Estimates, from a fitted model

# ML-estimated thermal conductivity [W/(cm K)]; ML-estimated average atomic volume [Å³]; ML-estimated Debye θ [K]
Zr0.81Cd0.19O2 0.026 12.00 510
DyAgSe2 0.009 24.8 201
K2ZnAlF7 (Imma) 0.024 13.46 413
Ta0.6Nb1.4O5 0.022 13.62 421
Rb3La2F9 0.016 18.31 255
Eu4Hf3S10 0.013 22.9 268
CdAsO3 0.031 14.07 323
Al3AsO3 0.047 13.59 552